Calculated results with some random noise added

formula & case & method & remark & result \\
\hline
4H-SiC & V$_\text{C}$-Al$_\text{Si}$ & approximate HSE06 & - & pair binding energy (positive means attraction) for Al$_\text{Si}^{-}$ + V$_\text{C}^{0}$ ⇌ (Al$_\text{Si}$-V$_\text{C}$)$^{-}$ 0.58 eV \\
wurtzite ZnO & Si$_\text{Zn}$-Li$_\text{Zn}$ & approximate HSE06 & Li_Zn probably holds its hole too weakly here & pair binding energy (positive means attraction) for Li$_\text{Zn}^{-}$ + Si$_\text{Zn}^{2+}$ ⇌ (Li$_\text{Zn}$-Si$_\text{Zn}$)$^{+}$ 1.17 eV \\